Properties predicted by machine learning for known or invented materials

Compound; Functional; Density (d) [g/cm3]
melt-quenched amorphous Ta–Si–Al–O–N (12.3 at.% Ta, 11.6 at.% Si, 11.2 at.% Al, 53.2 at.% O and 11.7 at.% N); an ML model of a learned potential; 4.62
amorphous As59Y41 oxide; an ML model of a learned potential; 4.36